Estimated by a model fitted to DFT

[ML-predicted r2SCAN+rVV10] orthorhombic Ru2Si(001) grown on orthorhombic Ru4Si3(001): ideal work of separation = 5.5 J/m2
[ML-predicted r2SCAN+rVV10] cubic nickel monoaluminide (110) grown on body-centered cubic niobium(110): ideal work of separation = 3.93 J/m2